Estimates for ideal, clean interfaces

compound & method & remark & result \\
\hline
Pt(001)/TaN-terminated ε-TaN-type TaN(0001) interface & surrogate r²SCAN+rVV10 & this method has passed no lab check, and failed one on pairs that react & ideal work of separation (W_sep) 2.7 J m⁻² \\
hexagonal Re(101̄0) with a rhombohedral Ti₈C₅(011̄5) overlayer & surrogate r²SCAN+rVV10 & - & separation work 4 J m⁻² \\
cubic V₃Sn(100) with a hexagonal ZrB₂(101̄1) overlayer & surrogate r²SCAN+rVV10 & - & separation work 3.9 J m⁻² \\
SiC(110) [F4̄3m] with a monoclinic TaS₃(101̄) overlayer & surrogate r²SCAN+rVV10 & this method failed a lab check: work of separation & separation work 0.4 J m⁻² \\
monoclinic MgV₂O₆(001) with a monoclinic InTaO₄(010) overlayer & surrogate r²SCAN+rVV10 & - & separation work 1.1 J m⁻² \\
trigonal SrMg₂As₂(0001) with a trigonal Ni₂In₃(101̄0) overlayer & surrogate r²SCAN+rVV10 & this method failed a lab check: work of separation & separation work 1.3 J m⁻² \\
rhombohedral B(112̄0) with a cubic YbHg(110) overlayer & surrogate r²SCAN+rVV10 & this method failed a lab check: work of separation & separation work 3 J m⁻² \\
Tl(0001)/MoO₂(1̄01) interface & surrogate r²SCAN+rVV10 & this method has passed no lab check, and failed one on pairs that react & ideal work of separation (W_sep) 0.7 J m⁻² \\
C49 ZrSi₂(010) with a hexagonal Ru(101̄0) overlayer & surrogate r²SCAN+rVV10 & - & separation work 5.2 J m⁻² \\
monoclinic TaSb₂(101̄) with a tetragonal ZrSiSe(001) overlayer & surrogate r²SCAN+rVV10 & - & separation work 0.5 J m⁻² \\
rhombohedral MoB₂(101̄4) with a cubic Yb(100) overlayer & surrogate r²SCAN+rVV10 & - & separation work 2.6 J m⁻² \\
rock-salt KF(100) with a hexagonal Re(101̄0) overlayer & surrogate r²SCAN+rVV10 & this method failed a lab check: work of separation & separation work 0.5 J m⁻² \\
tetragonal Sr₄As₂O(001) with a hexagonal PtSn(101̄1) overlayer & surrogate r²SCAN+rVV10 & this method failed a lab check: work of separation & separation work 1.6 J m⁻² \\
I4/mmm Bi2O2Se(101) on Fm-3m Li2O(111) & surrogate r²SCAN+rVV10 & - & separation work 0.6 J m⁻² \\
cubic CaS(100) with a spinel Co₃O₄(100) overlayer & surrogate r²SCAN+rVV10 & - & separation work 1.8 J m⁻² \\
I4/mmm HfH2(101) on P63/mmc Ti2AlN(10-10) & surrogate r²SCAN+rVV10 & - & separation work 1.5 J m⁻² \\
orthorhombic BaPdS₂(110) with a cubic CdS(110) overlayer & surrogate r²SCAN+rVV10 & - & separation work 0.6 J m⁻² \\
cubic GaP(111)A with an A15 Nb₃Au(111) overlayer & surrogate r²SCAN+rVV10 & this method failed a lab check: work of separation & separation work 3.5 J m⁻² \\
Fm-3m Al(100) on Fm-3m NbC(100) & surrogate r²SCAN+rVV10 & - & separation work 1.7 J m⁻² \\
cubic ZrO₂(111) with a hexagonal Tm(101̄1) overlayer & surrogate r²SCAN+rVV10 & this method failed a lab check: work of separation & separation work 2.3 J m⁻² \\
cubic BAs(110) with an orthorhombic Ta₅B₆(010) overlayer & surrogate r²SCAN+rVV10 & this method failed a lab check: work of separation & separation work 3.1 J m⁻² \\
cubic ZrC(100) with a D022 NbGa₃(112) overlayer & surrogate r²SCAN+rVV10 & - & separation work 2.2 J m⁻² \\
tetragonal Sr₂TiO₄(110) with a cubic FeCo(110) overlayer & surrogate r²SCAN+rVV10 & this method failed a lab check: work of separation & separation work 1.3 J m⁻² \\
cubic TiCoSb(100) with a cubic LiCl(100) overlayer & surrogate r²SCAN+rVV10 & - & separation work 0.6 J m⁻² \\
Pm-3m ZrIr3(100) on Pm-3m NbIr3(100) & surrogate r²SCAN+rVV10 & - & separation work 8 J m⁻² \\
trigonal MgI₂(011̄1) with a tetragonal VNi₃(112) overlayer & surrogate r²SCAN+rVV10 & this method failed a lab check: work of separation & separation work 1 J m⁻² \\
Pb(111)/LaPO₄(001) interface & surrogate r²SCAN+rVV10 & this method failed a lab check: a work of adhesion's change between two substrates & ideal work of separation (W_sep) 0.4 J m⁻² \\
Pm-3m VTc(110) on Fd-3m MgCu2(111) & surrogate r²SCAN+rVV10 & - & separation work 3.7 J m⁻² \\
orthorhombic Ba₃P₄(110) with a monoclinic Ni₃Sn₄(001) overlayer & surrogate r²SCAN+rVV10 & this method failed a lab check: work of separation & separation work 1.1 J m⁻² \\
R-3m NaHF2(01-12) on F-43m TiCoSb(110) & surrogate r²SCAN+rVV10 & - & separation work 0.5 J m⁻² \\
Pm-3m RbAu(110) on Pnma LaInO3(110) & surrogate r²SCAN+rVV10 & - & separation work 0.9 J m⁻² \\
cubic Laves phase ZrW₂(100) with a rhombohedral PdCoO₂(0001) overlayer & surrogate r²SCAN+rVV10 & - & separation work 5.6 J m⁻² \\